Learned estimates of DFT results (not first-principles results).

1. interface of LaAlxLu1−xO3 (x = 0.25) with SrHfxSn1−xO3 (x = 0.25) (substrate: KTaO3(001)): an ML model of a dielectric-dependent hybrid + spin-orbit coupling (remark: this method failed a lab check) barrier height for holes going from LaAl0.25Lu0.75O3 to SrHf0.25Sn0.75O3 1.19 eV
2. monolayer HfSe2 on Re(0001): ML-r²SCAN+rVV10 unrelaxed interfacial cleavage energy 1.24 J/m2
3. La7Cu8GaO16 [Imm2, orthorhombic]: ML-r²SCAN+U compression modulus 109 GPa
4. LaMg3Bi3 [R-3, rhombohedral], vanadium substitutional on magnesium: ML-r²SCAN+rVV10 with HSE06 band edges (remark: further charges may be stable) (0/-1) charge transition level above the VBM 0.74 eV
5. Sr2ZrIrO6 [P21/c, monoclinic], (Sr_Ir + Ir_Sr) defect complex, charge: 0: ML-r²SCAN+U antisite pair formation energy (nearby sites) 3.43 eV
6. Sc2InN2(210) surface [P4/nmm, tetragonal]: ML-r2SCAN electron work function 3.31 eV
7. NaCdYSe3 [P-1, triclinic]: ML-r²SCANh static k value 13.2
8. amorphous silicon boron aluminum zinc oxide (B/(Si+B+Al+Zn) = 0.16, Al/(Si+B+Al+Zn) = 0.06, Zn/(Si+B+Al+Zn) = 0.05): ML-r²SCAN+rVV10 (remark: a learned potential made the glass) Young's modulus E 57 GPa
9. Zn0.1875Cd0.8125Se/In0.25Al0.75As0.5625Sb0.4375 on CdS0.125Se0.875(001): ML-HSE06 + spin-orbit coupling (remark: this method failed a lab check) barrier height for holes going from Zn0.1875Cd0.8125Se to In0.25Al0.75As0.5625Sb0.4375 -0.95 eV
10. Fr6Li6ScAs3Br24 [Fm-3m, cubic]: ML-r²SCAN+rVV10 estimated E_gap 2.66 eV
11. Ta2Pd6Ga [C2/m, monoclinic]: ML-r2SCAN plasma frequency 3.29 eV
12. RuCuAl2 [Fm-3m, cubic]: ML-r2SCAN G 65 GPa
13. Rb3In2Bi3 [Cmcm]: ML-r²SCAN+rVV10 plasma frequency 0.35 eV
14. P0.7Hf0.3O2.35/4H-SiC insulator-semiconductor interface: ML-r²SCAN with hybrid band edges (remark: a learned potential made the glass; this method failed a lab check) conduction-band offset ΔE_c (barrier for electrons) 3.55 eV
15. Zr2Cr3Mn [C2/m, monoclinic]: ML-r2SCAN estimated E_gap 0.00 eV
16. Pd3V on Al2O3: ML-r2SCAN (remark: a learned potential made the glass) work of separation with slabs frozen at the interface geometry 1.26 J/m2
17. K10Ti6CoBr27Cl3 [P-1, triclinic]: ML-r²SCAN+U+rVV10 estimated E_gap 1.27 eV
18. Ac2Cu2S5 [P-3, trigonal]: ML-r2SCAN G 21.8 GPa
19. CoNiZn2(001) surface [P4/mmm, tetragonal]: ML-r2SCAN surface energy per unit area 1.94 J/m2
20. ScSbO4(112) surface [Cmcm, orthorhombic], from the bulk band edges: ML-HSE06 ionization potential 8.43 eV
21. R-3m KPrS2(10-14) on Pmc21 AlGaN2(100) [wurtzite (11-20)]: ML-r²SCAN+rVV10 with HSE06 band edges (remark: 4f levels left out) barrier height for holes going from KPrS2 to AlGaN2 0.04 eV
22. amorphous silicon strontium tungsten aluminum oxide (Sr/(Si+Sr+W+Al) = 0.18, W/(Si+Sr+W+Al) = 0.11, Al/(Si+Sr+W+Al) = 0.04): ML-r²SCAN+rVV10 (remark: a learned potential made the glass) Young's modulus E 56 GPa
23. amorphous titanium barium boron oxide (Ba/(Ti+Ba+B) = 0.36, B/(Ti+Ba+B) = 0.09): ML-r²SCAN+rVV10 (remark: a learned potential made the glass) ΔE_form -3.30 eV per atom
24. Sc5TaBe3InPd8 [P4/mmm, tetragonal]: ML-r2SCAN compression modulus 133 GPa
25. K7Ti4ON7 [Pmc21], O vacancy: ML-DD-RSH-CAM (remark: further charges may be stable) (0/-1) charge transition level above the VBM 3.63 eV
26. amorphous Ge71S17Te12: ML-r²SCAN+rVV10 (remark: a learned potential made the glass) ΔE_form 0.07 eV per atom
27. 2L-SnCr2Se4: ML-r²SCAN+rVV10 (remark: this method failed a lab check) separation energy per unit area 0.391 J/m2
28. K7AgNb8O16F16 [P1, triclinic]: ML-r²SCANh (remark: without LO-TO splitting) highest optical phonon frequency at Γ 978 cm⁻¹
29. 1L-MoSi2N4 contacted by WSi2 (110): ML-r²SCAN+rVV10 with HSE06 band edges (remark: this method failed a lab check) electron barrier height 0.38 eV
30. monolayer WSSe (S side down) on NbSe2: ML-r²SCAN+rVV10 unrelaxed interfacial cleavage energy 0.30 J/m2
31. Tm3AlGa12Co6 [Cmmm, orthorhombic]: ML-r2SCAN G 68 GPa
32. KMgBe4P5 [P-1], Mg migration by the interstitial mechanism, charge: 2, path: the easiest: ML-HSE06 on a learned potential's paths barrier height for migration 0.62 eV